Machine-learning estimates, not calculations

When Ti2AlN(0001) (P63/mmc)/scandium(III) selenide (001) (Fddd) is calculated with ML-r2SCAN+rVV10 (remark: this method failed a lab check: work of separation), the work of interfacial separation is 2.02 J m⁻².
When R-3m B6P(10-11) on Fm-3m RbF(100) is calculated with ML-r2SCAN+rVV10, the work of interfacial separation is 0.3 J m⁻².
When magnesium gallate (001) (spinel type) covered by lanthanum(111) is calculated with ML-r2SCAN+rVV10 (remark: this method failed a lab check: a work of adhesion's change between two substrates), the work of separation (WoS) is 1.31 J m⁻².
When Pm-3m PaIr3(110) on P63/mmc CaIn2P2(10-10) is calculated with ML-r2SCAN+rVV10 (remark: this method failed a lab check: work of separation), the work of interfacial separation is 2.49 J m⁻².
When F-43m ScPtSb(110) on Pnma GdGaO3(001) is calculated with ML-r2SCAN+rVV10, the work of interfacial separation is 1.57 J m⁻².
We ran ML-r2SCAN+rVV10 on neodymium oxybromide (001) (P4/nmm)/SrTiN2(001) (P4/nmm) and found that its work of interfacial separation is 0.42 J m⁻².
We ran ML-r2SCAN+rVV10 on YNi2(110) (Fd-3m)/V2GaC(10-10) (P63/mmc) and found that its work of interfacial separation is 2.66 J m⁻².
We ran ML-r2SCAN+rVV10 on zirconium pentatelluride (010) (Cmcm)/BaAg5(10-10) (P6/mmm) and found that its work of interfacial separation is 1.15 J m⁻².
We ran ML-r2SCAN+rVV10 on TaRu(101) (P4/mmm)/rhenium(10-10) (P63/mmc) and found that its work of interfacial separation is 5.29 J m⁻².
We ran ML-r2SCAN+rVV10 on LaCuO3(10-14) (R-3c)/YIr2(110) (Fd-3m) and found that its work of interfacial separation is 4.08 J m⁻².
When F-43m NiMnSb(110) on Pnma PtSi(100) is calculated with ML-r2SCAN+rVV10, the work of interfacial separation is 2.38 J m⁻².
We ran ML-r2SCAN+rVV10 on rhodium silicide (111) (P213)/CuAu3(111) (Pm-3m) and found that its work of interfacial separation is 2.69 J m⁻².
We ran ML-r2SCAN+rVV10 on P6/mmm YSi2(11-20) on P63/mmc Ti2InN(0001) and found that its work of interfacial separation is 3.2 J m⁻².
When strontium stannate (010) (Pnma)/potassium zinc fluoride (100) (Pm-3m) is calculated with ML-r2SCAN+rVV10, the work of interfacial separation is 2.11 J m⁻².
When manganese antimonide (10-10) (P63/mmc)/nickel phosphorus trisulfide (001) (C2/m) is calculated with ML-r2SCAN+rVV10 (remark: this method failed a lab check: work of separation), the work of interfacial separation is 0.39 J m⁻².
We ran ML-r2SCAN+rVV10 on tin dioxide (101) (rutile type) covered by chromium(110) (remark: this method failed a lab check: a work of adhesion's change between two substrates) and found that its work of separation (WoS) is 3.74 J m⁻².
We ran ML-r2SCAN+rVV10 on Fm-3m YP(100) on R-3m RbTbS2(10-11) (remark: this method failed a lab check: work of separation) and found that its work of interfacial separation is 0.45 J m⁻².
When chromium dioxide (100) (P42/mnm)/tetracalcium trialuminate (100) (I-43m) is calculated with ML-r2SCAN+rVV10 (remark: this method failed a lab check: work of separation), the work of interfacial separation is 1.34 J m⁻².
When Nb(110) on La-ended La2SiO5(010) (X1 oxyorthosilicate structure) is calculated with ML-r2SCAN+rVV10 (remark: this method failed a lab check: a work of adhesion's change between two substrates), the work of separation (WoS) is 1.5 J m⁻².
When dinickel silicide (101) (Pnma)/barium magnesium fluoride (010) (Cmc21) is calculated with ML-r2SCAN+rVV10 (remark: this method failed a lab check: work of separation), the work of interfacial separation is 0.53 J m⁻².
We ran ML-r2SCAN+rVV10 on I41md TaP(101) on Pmmn Ag3Sn(100) and found that its work of interfacial separation is 2.07 J m⁻².
We ran ML-r2SCAN+rVV10 on ruthenium aluminide (111) (Pm-3m)/iridium(111) (Fm-3m) and found that its work of interfacial separation is 4.76 J m⁻².
When P63/mmc Mg(10-11) on I-42d AgGaTe2(110) is calculated with ML-r2SCAN+rVV10 (remark: this method failed a lab check: work of separation), the work of interfacial separation is 0.96 J m⁻².
We ran ML-r2SCAN+rVV10 on P63/mmc Re(10-11) on Pmn21 WTe2(001) and found that its work of interfacial separation is 1.5 J m⁻².